README: all listed values are machine-learned estimates of what the stated method would give and should not be cited as calculations or measurements. Some random noise has been added.

Our ML-r2SCAN estimate of the work of separation (relaxed separated slabs minus the joined interface, per unit area, with the impurity on its preferred side) for MoO₂ (1̄01) covered first with S at 2/3 monolayer coverage and then with Sn (100) (remark: not checked against measurements) is about 0.4 J/m^2.
In the ML-HSE06 description of a pair of adjacent defects in single-layer MoTe₂ comprising one Zn atom in place of a host Te atom and Al at a site normally held by Te, the pair dissociation energy (energy needed to split the neutral pair into isolated neutral defects) is 1.0 eV.
The ML-r2SCAN number for the segregation energy (final minus initial energy as the dopant leaves the semiconductor interior for the best interface site) of the TaB₂/SiGe (110) heterointerface hosting interstitial Mo (remark: an idealized interface) is about -2.2 eV.
For Ge on Si's site next to Se on Si's site in diamond cubic Si (Fd-3m), the binding energy (positive if they attract) (between neutral defects) at the ML-HSE06 level of theory is 0.20 eV.
The ML-r²SCAN+rVV10 value of the relaxed interfacial work of separation for Ta (110)/TiN (110) with B at a dose of 1.2e15 cm^-2 between film and substrate (remark: this method has passed no lab check, and failed one on pairs that react) is 3.82 J/m^2.
Result for Br on O's site next to interstitial Ni in MgO (Fm-3m), ML-HSE06 level, pair binding energy for neutral pair from neutral constituents (positive = bound): 0.4 eV.
Result for the complex formed by a substitutional F impurity at the O site and a substitutional Zn impurity at the Si site in quartz (silica) (P3_221), ML-HSE06 level, E_bind (positive if bound) for neutral pair from neutral constituents: 7.1 eV.
For the interface segregation energy (lowest-energy interface site minus semiconductor bulk site) for a substitutional C atom located at the Si (100)/Os boundary (remark: an idealized interface), the ML-r2SCAN value is -0.88 eV.
The ML-HSE06 binding energy (positive if they attract) (between neutral defects) for Mn_Ge-Re_Si in zincblende SiGe (an ordered alloy) is about 1.97 eV.
According to ML-r²SCAN+rVV10, the relaxed film-substrate work of separation for a layer of Ru (0001) on a substrate of O-terminated PdCoO₂ (0001) with O at 3/4 monolayer coverage sandwiched between them (remark: this method has passed no lab check, and failed one on pairs that react) equals 0.4 J/m^2.
Estimated work of adhesion (energy per area to part the interface into relaxed surfaces, leaving the impurity where the energy is lower) for Zn (0001) bonded to W₂C (101) with B impurities at 4.7e14 cm⁻² in between (remark: not checked against measurements) (ML-r2SCAN): about 0.88 J/m^2.
Checked the ML-r2SCAN impurity-modified work of separation for the Ag (111)/Mo-terminated Mo₃Si (001) interface after the addition of an amount of Cl equivalent to 0.75 ML (remark: not checked against measurements) and got about 0.58 J/m^2.
We consider a vacant site bordered by two B in substitutional positions in diamond cubic silicon (Fd-3m, cubic) (remark: all defects neutral), for which the ML-HSE06 total binding energy is 1.3 eV.
The ML-r2SCAN prediction for the relaxed separation work of an interface holding a sheet density of 5.5e14 N atoms per cm² between Cu (001) and CoSi (110) (remark: not checked against measurements) is 1.8 J/m^2.
When Sb on a host lattice site at the interface between TiPt₃ (relaxed from COD 1539263) and Si (111) (remark: an idealized interface) is treated with ML-r2SCAN, the best-site segregation energy (interface minus semiconductor interior) is -1.2 eV.
Note that the ML-r2SCAN interfacial work of separation (both surfaces relaxed, impurity retained by the one that binds it more strongly) for MoN (101̄1) covered first with 12.4 atoms/nm² of F and then with Rh (111) (remark: not checked against measurements) is 0.8 J/m^2.
